Machine-learning estimates, not calculations

crystal	theory	remark	work of separation [J m-2]
Be(0001)/V-ended V₃Si(001)	ML-estimated r2SCAN+rVV10	this method has passed no lab check, and failed one on pairs that react	3.16
HoHg(110)/HgPo(100)	ML-estimated r2SCAN+rVV10	-	1.8
Fm-3m Cs2TeBr6(100) on P-4m2 InGaP2(001) [zincblende (100)]	ML-estimated r2SCAN+rVV10	-	0.23
P4/mmm Sr2Nb5O9(001) on P63mc CdBr2(0001) [4H polytype]	ML-estimated r2SCAN+rVV10	this method failed a lab check: work of separation	0.81
TbHg(100)/CoSi₂(111)	ML-estimated r2SCAN+rVV10	-	3.25
AuZn(110)/KZnF₃(110)	ML-estimated r2SCAN+rVV10	this method failed a lab check: work of separation	0.81
Fm-3m MgO(100) on P4/nmm CaHCl(001)	ML-estimated r2SCAN+rVV10	-	0.27
BaAu₂P₄(011)/ZrSiO₄(100)	ML-estimated r2SCAN+rVV10	-	0.92